Estimates for ideal, clean interfaces

Q: What does surrogate r2SCAN+rVV10 give for R-3c LaAlO3(01-12) on I4/mmm Ba4Sb2O(001)?
A: The ideal work of separation is 2.01 J m-2.

Task: estimate the surrogate r2SCAN+rVV10 result for P63mc CdS(11-20) deposited on R-3m RbLuSe2(0001).
Answer: ideal work of separation 0.37 J m-2

Task: estimate the surrogate r2SCAN+rVV10 result for Pm-3m PrB6(111) deposited on R-3c Al6Ge5(10-11) (remark: this method failed a lab check: work of separation).
Answer: ideal work of separation 1.33 J m-2

Q: What does surrogate r2SCAN+rVV10 give for I4/m Ti5Se4(110) deposited on R-3m CsICl2(12-32) (remark: this method failed a lab check: work of separation)?
A: The ideal work of separation is 1.34 J m-2.

Task: estimate the surrogate r2SCAN+rVV10 result for P6422 TaSi2(10-11) deposited on P4/mmm CuAu(110).
Answer: ideal work of separation 2.96 J m-2

Task: estimate the surrogate r2SCAN+rVV10 result for Cmcm FeAl6(001) deposited on Fm-3m Cs2PbCl6(111) (remark: this method failed a lab check: work of separation).
Answer: ideal work of separation 1.88 J m-2

Task: estimate the surrogate r2SCAN+rVV10 result for I-42m Ag2BaGeS4(110) on P21 Te2O5(100).
Answer: ideal work of separation 1.08 J m-2

Q: What does surrogate r2SCAN+rVV10 give for Fd-3m Gd2Sn2O7(110) deposited on F-43m CdSe(110)?
A: The ideal work of separation is 0.53 J m-2.

Task: estimate the surrogate r2SCAN+rVV10 result for P-6m2 WN(10-10) deposited on Pm-3m PaIr3(100).
Answer: ideal work of separation 2.89 J m-2

Task: estimate the surrogate r2SCAN+rVV10 result for Cmcm YGe3(010) deposited on F-43m ZnSe(110) (remark: this method failed a lab check: work of separation).
Answer: ideal work of separation 1.32 J m-2

Q: What does surrogate r2SCAN+rVV10 give for P4/mbm Ta3B2(110) deposited on R-3 MgTiO3(0001) (remark: this method failed a lab check: work of separation)?
A: The ideal work of separation is 2.19 J m-2.

Q: What does surrogate r2SCAN+rVV10 give for P6/mmm TiB2(10-12) on Fd-3m Ti2C(100)?
A: The ideal work of separation is 4.2 J m-2.

Task: estimate the surrogate r2SCAN+rVV10 result for P6/mmm MgB2(10-11) deposited on Immm CsS(010) (remark: this method failed a lab check: work of separation).
Answer: ideal work of separation 0.89 J m-2

Q: What does surrogate r2SCAN+rVV10 give for Fm-3m Pt(110) deposited on Im-3m Na(111)?
A: The ideal work of separation is 2.6 J m-2.

Task: estimate the surrogate r2SCAN+rVV10 result for I4/m Ti5Te4(100) deposited on Fm-3m YB12(110).
Answer: ideal work of separation 1.27 J m-2

Task: estimate the surrogate r2SCAN+rVV10 result for I4/mmm Pt2Si(101) deposited on Pmn21 Cu2ZnSiS4(010) (remark: this method failed a lab check: work of separation).
Answer: ideal work of separation 1.06 J m-2

Q: What does surrogate r2SCAN+rVV10 give for P63/mmc Sr(10-10) deposited on P42/mnm IrO2(110)?
A: The ideal work of separation is 3.82 J m-2.

Q: What does surrogate r2SCAN+rVV10 give for Cmcm BaPd(010) deposited on Pnma Ni2Si(100)?
A: The ideal work of separation is 1.89 J m-2.

Task: estimate the surrogate r2SCAN+rVV10 result for P63/mmc Nb2GaC(0001) deposited on P21/c XeF3(10-1) (remark: this method failed a lab check: work of separation).
Answer: ideal work of separation 6.44 J m-2

Q: What does surrogate r2SCAN+rVV10 give for CuZn(110) on SiC(110) (zinc blende structure) (remark: this method failed its lab check)?
A: The ideal work of separation is 2.49 J m-2.

Q: What does surrogate r2SCAN+rVV10 give for P63/mmc Mg(10-10) deposited on P42/mnm IrO2(110)?
A: The ideal work of separation is 3.73 J m-2.

Task: estimate the surrogate r2SCAN+rVV10 result for P-62m CaP(10-10) deposited on Cmcm Sr2Ta2O7(010).
Answer: ideal work of separation 1.19 J m-2

Q: What does surrogate r2SCAN+rVV10 give for I4/mmm Y2BiO2(101) deposited on R-3m CdCl2(0001) (remark: this method failed a lab check: work of separation)?
A: The ideal work of separation is 0.48 J m-2.

Q: What does surrogate r2SCAN+rVV10 give for Pmmn CuTe(001) deposited on P4/mmm CoPt(001)?
A: The ideal work of separation is 1.53 J m-2.

Task: estimate the surrogate r2SCAN+rVV10 result for Pnma NiSi(001) deposited on P-1 Bi4O7(010) (remark: this method failed a lab check: work of separation).
Answer: ideal work of separation 0.92 J m-2

Task: estimate the surrogate r2SCAN+rVV10 result for Fm-3m TiN(100) on C2/m In2Ge2O7(010) (remark: this method failed a lab check: work of separation).
Answer: ideal work of separation 1.38 J m-2

Task: estimate the surrogate r2SCAN+rVV10 result for P63/mmc Nb2GaC(10-10) on P42/mnm MgH2(100) (remark: this method failed a lab check: work of separation).
Answer: ideal work of separation 1.28 J m-2

Task: estimate the surrogate r2SCAN+rVV10 result for Pm-3m PrCd(111) deposited on Pm-3m Pd3Sn(100).
Answer: ideal work of separation 3.32 J m-2

Task: estimate the surrogate r2SCAN+rVV10 result for P6/mmm YB2(10-11) deposited on Ia-3 Pr2O3(110) (remark: this method failed a lab check: work of separation).
Answer: ideal work of separation 1.53 J m-2

Q: What does surrogate r2SCAN+rVV10 give for P-3m1 Co2AlSi2(11-20) deposited on Pm-3m VIr3(111)?
A: The ideal work of separation is 4.44 J m-2.

Task: estimate the surrogate r2SCAN+rVV10 result for P63/mmc Ru2B3(10-12) deposited on Pnma PtGe(011).
Answer: ideal work of separation 2.61 J m-2

Q: What does surrogate r2SCAN+rVV10 give for P6/mmm YSi2(10-10) deposited on Fm-3m HfN(100)?
A: The ideal work of separation is 1.82 J m-2.